Formula  Space group  Case  Theory  Surface energy γ [J/m²]
NiP (nickel monophosphide)  #62  (111) slab  ML-DFT-r2SCAN  1.08
SnAl2MgP4  #82  (100) slab  ML-r2SCAN+rVV10  1.19